Machine-learning estimates for possibly hypothetical materials

Compound, Symmetry, System, Functional, Remark, Result
Sc5Si3 on β-Ga2O3(100), -, -, ML-r²SCAN with HSE06 band edges, this method failed a lab check, n-type Schottky barrier height 0.03 eV
Ir73B14W13 metallic glass, -, -, ML-r2SCAN, a learned potential made the glass; the modulus is about 15% above a fully relaxed glass's, elastic modulus 189 GPa
Eu2Ge6SmY3, "P-3m1, #164", -, ML-r2SCAN, -, resistivity ρ at 300 K 77 uOhm cm
Ho/ZnO(000-1) interface, -, -, ML-r²SCAN with HSE06 band edges, this method failed a lab check; 4f levels left out, n-type Schottky barrier height -0.10 eV
a-B48H52 (density 1.435 g/cm³), -, -, ML-r²SCAN+rVV10, a learned potential made the glass, formation energy per atom (E_form) -0.10 eV/atom
Pd3Se2SiTa(100), "Pm, #6", -, an ML model of the study of adsorption in HSE06+D4 (starting from r²SCAN+rVV10's structures), -, ΔE_ads of H (HSE06-D4) -0.12 eV
CaO6ScTiY, "Pc, #7", -, ML-r2SCAN, -, hole effective mass m_h* 4.0 m_e
F6Na3Tl, "R-3, #148", -, ML-PBEsol, -, total (electronic + ionic) dielectric constant 6.26
amorphous 35.9Al2O3-47.3ZnO-16.8In2O3 (mol%), -, -, ML-r2SCAN, a learned potential made the glass, low-frequency dielectric constant 11.2
Al3C4Zr5(100), "P4/mbm, #127", -, ML-r2SCAN, -, work function Φ 3.74 eV
C14H32N6, "P-1, #2", -, ML-r²SCAN+rVV10, -, electron effective mass 2.30 m_e
As2Ni3O8, "P2_1/c, #14", -, ML-r2SCAN, -, shear modulus G 60 GPa
Cr3F4Fe3GaMoO16(001), "P-4, #81", from the bulk band edges, ML-HSE06, -, IP 9.60 eV
Ca2Nb3Ga, R-3m, (01-15) surface, ML-r²SCAN+rVV10, -, work function Φ 3.22 eV
InLu4O8Si, "P-1, #2", -, ML-r2SCAN, -, estimated band-gap energy 0.45 eV
Fe2O4W, "C2/m, #12", -, ML-r²SCAN+U and HSE06, -, total (electronic + ionic) dielectric constant 13.9